Surrogate-model predictions

Task: estimate the ML-r2SCAN+rVV10 result for As$_2$SO$_6$(001) with a NbAs$_2$(001) overlayer (remark: this method failed a lab check: work of separation).
Answer: work of separation W$_{sep}$ 1.16 J/m2

Task: estimate the ML-r2SCAN+rVV10 result for SiS$_2$(110) with a Pd(100) overlayer (remark: this method failed a lab check: work of separation).
Answer: work of separation W$_{sep}$ 0.99 J/m2

Q: What does ML-r2SCAN+rVV10 give for Ce(001) on YB-ended YB2(11−21) (aluminium diboride structure) (remark: this method has passed no lab check, and failed one on pairs that react)?
A: The work of separation W$_{sep}$ is 2.57 J/m2.

Task: estimate the ML-r2SCAN+rVV10 result for Y$_3$Ge$_5$(010) with a TiSe(10-10) overlayer.
Answer: work of separation W$_{sep}$ 1.17 J/m2